None of the values below was calculated or measured; each is a machine-learned estimate of what the named method would yield. Some random noise has been added.

Applied to a layer of Rh(001) on a substrate of B-ended NbB2(0001) (aluminium diboride structure) with an amount of Cr equivalent to 0.44 ML sandwiched between them (remark: not checked against measurements), ML-r2SCAN gives the film-substrate work of separation (including relaxation, with the impurity remaining on the surface where it is more stable) as 3.3 J/m2.
What does ML-r2SCAN+rVV10 give for the relaxed film-substrate work of separation of the CuAu(101)/Ti-ended TiB2(0001) (aluminium diboride structure) interface after the addition of 5.3 atoms/nm² of Cr (remark: this method has passed no lab check, and failed one on pairs that react)? 3.98 J/m².
The short answer is that the ML-r2SCAN+rVV10 relaxed separation work for the Os(0001)/caesium chloride-type RuSi(110) stack with F at a coverage of 0.46 ML between the layers (remark: this method has passed no lab check, and failed one on pairs that react) is 1.0 J/m².
We consider a layer of Cu(111) on a substrate of zircon-type HfSiO4(101) with an amount of Cl equivalent to 0.44 ML sandwiched between them (remark: not checked against measurements), for which the ML-r2SCAN work of separation (relaxed separated slabs minus the joined interface, per unit area, with the impurity on its preferred side) is 0.0 J/m².
The ML-r2SCAN value of the work of separation after relaxation for an interface holding 7.9 atoms/nm² of O between Pt3Sn(111) and Pd-ended delafossite-type PdCoO2(0001) (remark: not checked against measurements) is 2.14 J/m2.
Evaluating the relaxed adhesion energy (work per area to split the interface, minimized over which surface keeps the impurity) for an overlayer of Pt(001) on matlockite-type BiOCl(001) with B at 11.9 atoms per nm² at the buried interface (remark: not checked against measurements) with ML-r2SCAN gives 0.1 J/m².
For reference, the ML-r2SCAN work of separation (relaxed separated slabs minus the joined interface, per unit area, with the impurity on its preferred side) for Cd(0001) bonded to HfO2(001) (tetragonal zirconia structure) with 5.6 Cl atoms per square nanometre in between (remark: not checked against measurements) is 0.6 J/m².
Using ML-r2SCAN+rVV10, we find that the work of separation for an interface holding 0.91 ML of B between In(101) and MgF2(110) (rutile structure) (remark: this method failed a lab check: a work of adhesion's change between two substrates) is 0.7 J/m2.
In this work, the relaxed work of separation (cost per unit area of detaching the film, with the impurity on the more favourable face) for the Cr(110)/orthorhombic perovskite-type LaScO3(100) stack with an amount of H equivalent to 2/3 ML between the layers (remark: not checked against measurements) at the ML-r2SCAN level is 0.72 J/m2.
Entry for Ni(001) on fluorite-type SrF2(111) with 5.6e14 Mn atoms per square centimetre where the two meet (remark: not checked against measurements): ML-r2SCAN relaxed work of adhesion = about 0.8 J/m².
